Surrogate-model predictions

Calculations on In on Ga's site next to interstitial Ni in wurtzite GaN with ML-HSE06 yield a binding energy (positive if they attract) (In_Ga(0) + Ni_i(+2) → In_Ga–Ni_i(+2)) of 0.02 eV.

Calculations on the nearest-neighbour pair of a vacant Hf site and In occupying one Hf site in monoclinic HfO2 with ML-predicted HSE06 yield a reaction energy gain for In_Hf(-1) + v_Hf(-4) → In_Hf–v_Hf(-5) of -0.66 eV.

With ML-estimated HSE06, we obtain for the Cl_N-Sn_Al pair in wurtzite AlN in P63mc (remark: shallow levels aren't counted) a location of ε(+1/0) above the valence band edge of 5.03 eV.

With surrogate HSE06, we obtain for Bi on Si's site next to interstitial H in 4H-SiC a binding energy of the pair in charge state -2 of -0.08 eV.